Machine-learning estimates, not calculations

When As on Te's site next to Ba on Cd's site in cubic CdTe is calculated with estimated HSE06, the binding energy with pair and constituents neutral is 0.36 eV. We ran estimated HSE06 on Sn on Ga's site next to interstitial F in beta-Ga2O3 (C2/m) and found that its complex binding energy, Sn_Ga(+1) + F_i(-1) → Sn_Ga–F_i(0) is 0.63 eV. We ran ML-predicted HSE06 on hafnium substituting for aluminum paired with an extra, interstitial nitrogen atom in theta-Al2O3 and found that its E_B (neutral) is 3.95 eV. We ran surrogate HSE06 on one Fe atom in place of a host Ga atom paired with substitutional Na on the Ga site at nearest-neighbour distance in wurtzite GaN and found that its binding energy associated with Fe_Ga(0) + Na_Ga(0) → Fe_Ga–Na_Ga(0) is 0.4 eV. When Zr at an O site next to interstitial K in HfZrO4 (Pc) (an ordered alloy) is calculated with estimated HSE06, the binding energy (positive if they attract) (Fermi level at mid-gap) is -0.3 eV. We ran ML-estimated HSE06 on O on Si's site next to interstitial Co in silicon and found that its binding energy (positive if they attract) (O_Si(-1) + Co_i(0) → O_Si–Co_i(-1)) is 1.72 eV. We ran ML-HSE06 on Zn replacing a Ge atom paired with a Fe interstitial in rutile GeO2 and found that its binding energy (positive if they attract) (Zn_Ge(-1) + Fe_i(+2) → Zn_Ge–Fe_i(+1)) is 2.91 eV. When the 1NN complex of Hf substituting for Si with N at an interstitial site in alpha-quartz SiO2 (P3221) is calculated with ML-HSE06, the binding energy (positive if they attract) (Hf_Si(0) + N_i(0) → Hf_Si–N_i(0)) is 0.42 eV. We ran estimated HSE06 on the nearest-neighbour configuration of Te substituting for Si and the Be_Si substitutional defect in 3C-SiC (F-43m) and found that its reaction energy gain for Be_Si(-1) + Te_Si(+2) → Be_Si–Te_Si(+1) is 1.09 eV. When Br in place of one Se atom next to Te at a Se site in 2H-WSe2 is calculated with surrogate HSE06, the pair binding energy at total charge +1 is -0.02 eV. When the first-neighbour pair formed by one O atom in an interstitial position and a single S atom replacing N in β-Si3N4 is calculated with ML-HSE06, the binding energy (positive if they attract) (Fermi level at mid-gap) is 2.28 eV. We ran ML-predicted HSE06 on a nearest-neighbor pair of Ga replacing a F atom and a B atom occupying a Ca site in fluorite CaF2 and found that its neutral complex dissociation energy is 5.27 eV. When a single S interstitial next to one Cd atom in place of a host Zn atom in zinc-blende ZnS (F-43m) is calculated with ML-HSE06, the binding energy associated with Cd_Zn(0) + S_i(-2) → Cd_Zn–S_i(-2) is 0.25 eV. We ran ML-estimated HSE06 on the Be_Ga-O_i pair in crystalline InGaZnO4, with Ga and Zn ordered in rows and found that its binding energy in the neutral charge state is 1.19 eV. We ran ML-HSE06 on the Cr_C-Si_C complex in cubic diamond (C) and found that its E_B (neutral) is -1.27 eV. When the O_As substitutional defect adjacent to the Li_i defect in zinc-blende GaAs (F-43m) is calculated with surrogate HSE06, the binding energy (positive if they attract) (Fermi level at mid-gap) is 0.29 eV.